Approximate values from a learned model for materials that may not exist:

According to ML-r²SCAN+rVV10 with HSE06 band edges, cubic YMg(100)/ReO3-type scandium fluoride (100) (remark: this method failed a lab check) has a Schottky barrier height for electrons of 1.14 eV.
According to ML-r²SCAN+rVV10 with HSE06 band edges, La_Hg in HgGa₄Sb₄Te (R3m, No. 160) (remark: further charges may be stable) has a donor level (+1/0) above Ev of 0.54 eV.
At the ML-HSE06 level, S_Sb in CsSb₂S₄ (P1̄, No. 2) (remark: further charges may be stable) shows an acceptor level (0/-1) above Ev of 0.67 eV.
At the ML model of the study of adsorption in HSE06+D4 (starting from r²SCAN's structures) level, SrYVAs₂(131) (C2/m, No. 12) shows a HSE06+D4 adsorption energy of hydrogen of -0.72 eV.
According to ML-r2SCAN, Ba₃La₂O₆(001) (I4/mmm, No. 139) (from the bulk band edges) has an E_vac − E_VBM of 4.10 eV.
According to ML-r2SCAN, SrAl₄₇Cu₁₆ (I4/mmm, No. 139) has a ΔHf of -0.12 eV atom⁻¹.
According to ML-r2SCAN, a film of VNi₂Ga on Ga₂AsSb(001) has an interface energy per unit area of 0.71 J m⁻².
At the ML-HSE06 + SOC level, Si0.25Ge0.625Sn0.125/In0.125Ga0.875As0.875P0.125 on InP0.6875Sb0.3125(001) (remark: this method failed a lab check) shows a conduction band offset ΔEc (positive if lower in Si₀.₂₅Ge₀.₆₂₅Sn₀.₁₂₅) of -0.06 eV.
At the ML-HSE06 level, ErAs₉PtS₈ (Pnma, No. 62) (remark: 4f levels left out) shows a predicted bandgap energy of 1.82 eV.
At the ML-r²SCAN+rVV10 level, bilayer InOCl (remark: this method failed a lab check) shows a work of separation W_sep of 0.211 J m⁻².
At the ML-r2SCAN level, NaBa4Fe2B8O18Br3 (P42nm) shows an electron effective mass m* of 37 m_0.
According to ML-r²SCAN+rVV10 with HSE06 band edges, Pd(001) on K-ended KMgF3(001) (cubic perovskite structure) has a Schottky barrier height for electrons of 5.69 eV.